Estimates from a network trained on simulations for materials that may not exist (not simulated directly)

Q: What does ML-DFT (r2SCAN) give for PdS (P42/mbc)?
A: The high-frequency relative permittivity is 17.6.

Task: estimate the ML-DFT (r2SCAN) result for Bi5 P1 S6 Sb1 Te6 (R-3m).
Answer: ΔHf -0.21 eV per atom

Task: estimate the ML-DFT (r2SCAN) result for As1 Rh1 Sr1 (P2_13).
Answer: intraband plasma frequency 2.49 eV

Task: estimate the ML-DFT (r2SCAN) result for Pu2 Se3 (Cm).
Answer: estimated band gap 0.14 eV

Q: What does ML-DFT (r2SCAN) give for the (101) surface of ScAl3 (P4/mmm)?
A: The surface energy per unit area is 1.47 J m⁻².

Q: What does ML-r2SCAN with hybrid band edges give for an a-Si0.6Sr0.4O0.97N0.42/InSb gate stack (remark: a learned potential made the glass; this method failed a lab check)?
A: The conduction band offset (insulator relative to the semiconductor) is 3.51 eV.

Task: estimate the ML-DFT (r2SCAN) result for Ir1 Mg2 O5 Sr1 (Immm).
Answer: shear modulus of elasticity 78 GPa

Task: estimate the ML-DFT (r2SCAN) result for Ba6AgMg5 (Cmmm).
Answer: ΔHf -0.06 eV per atom

Q: What does ML-DFT (r2SCAN) give for a (311) slab of Ge1 S2 (Fd-3m)?
A: The ionization potential (IP) is 6.05 eV.

Q: What does ML-DFT (r2SCAN) give for La3 S2 Sn1 (Immm)?
A: The bulk elastic modulus is 67 GPa.

Q: What does ML-DFT (r2SCAN) give for NbC on BeTe(110)?
A: The interfacial energy γ is 1.03 J m⁻².

Task: estimate the ML-r2SCAN+rVV10 result for As2 Se2 Sr3 Zn2 (R-3m).
Answer: bulk elastic modulus 53 GPa

Q: What does ML-hybrid DFT (HSE06) give for the (001) surface of Ba2Cu3O4I2 (I4/mmm) (from the bulk band edges)?
A: The ionization potential (IP) is 6.11 eV.

Q: What does ML-DFT (r2SCAN) give for Ca3 N8 P1 Sr1 Ti3 (Pmm2)?
A: The estimated band gap is 0.00 eV.

Task: estimate the ML-r2SCAN+rVV10 result for cubic HfN(100) grown on orthorhombic RuAs2(010) (remark: this method failed a lab check).
Answer: ideal work of separation 1.99 J m⁻²

Q: What does ML-DFT (r2SCAN) give for Bi2 O6 Si1 Zn1 (C2)?
A: The ΔHf is -1.87 eV per atom.

Task: estimate the ML-HSE06 with spin–orbit coupling result for the In0.25Ga0.75N/Mg0.125Zn0.875O heterojunction, coherently strained to (10−10)-oriented In0.375Al0.625N (remark: this method failed a lab check).
Answer: conduction band step from the first layer to the second layer 0.40 eV

Q: What does ML-DFT (r2SCAN) give for non-crystalline Pt74P21C5 (at.%) (remark: a learned potential made the glass; the modulus is about 15% above a fully relaxed glass's)?
A: The E-modulus is 101 GPa.

Task: estimate the ML-DFT (r2SCAN) result for a neutral Au monovacancy in Au2 Rh7 Sc3 (R-3m) (Au-rich regime).
Answer: E_form 1.11 eV

Task: estimate the ML-DFT (r2SCAN) result for the (112) surface of C2AgGa4 (P4/mmm).
Answer: surface energy per unit area 0.91 J m⁻²

Q: What does ML-r2SCAN+rVV10 give for (In2O3)0.316(ZnO)0.539(SnO2)0.145 glass (remark: a learned potential made the glass)?
A: The mass density is 6.45 g/cc.

Q: What does ML-DFT (r2SCAN) give for (ZrO2)0.41(HfO2)0.4(TiO2)0.19 glass (remark: a learned potential made the glass)?
A: The total dielectric constant (electronic + ionic) is 22.5.

Q: What does ML-DFT (r2SCAN) give for U2TiC2 (C2/m)?
A: The shear modulus of elasticity is 78 GPa.

Task: estimate the ML-DFT (r2SCAN) result for the (110) surface of In8Ge4TeSe3 (I-42d).
Answer: ionization potential (IP) 4.97 eV

Q: What does ML-r2SCAN+rVV10 give for Ti10Ge62N23H5 glass (at.%, mass density 2.353 g cm⁻³) (remark: a learned potential made the glass)?
A: The E-modulus is 111 GPa.

Q: What does ML-r2SCAN+rVV10 give for Bi3 S4 Sn1 (Cmmm)?
A: The shear modulus of elasticity is 16.6 GPa.

Q: What does ML-DFT (r2SCAN) give for a (101) slab of Ir1 Nb1 (P4/nmm)?
A: The surface energy per unit area is 2.48 J m⁻².

Q: What does ML-DFT (r2SCAN) give for a ScRh contact to AlSb(110)?
A: The interfacial energy γ is 0.41 J m⁻².

Task: estimate the ML-DFT (r2SCAN) result for a dilute Mo solute in Al (P63/mmc).
Answer: solution energy referenced to the solute's elemental chemical potential -0.71 eV

Q: What does ML-r2SCAN+rVV10 with HSE06 band edges give for rutile RuO2(110)/hexagonal GaN(11-20) (remark: this method failed a lab check)?
A: The n-type Schottky barrier height is 1.90 eV.

Q: What does ML-DFT (r2SCAN) give for a NiGa contact to InAlAs2(110)?
A: The interfacial energy γ is 0.93 J m⁻².

Task: estimate the ML-DFT (r2SCAN) result for NiRh on a-ZrO2, interfacial oxygen 7 nm⁻² (remark: a learned potential made the glass; this method failed a lab check).
Answer: effective metal work function 5.59 eV